Machine-learning estimates, not calculations

Q: What does surrogate r2SCAN+rVV10 give for tetragonal CoGa3 (111) deposited on hexagonal Sr (0001)?
A: The W_sep is 2 J/m2.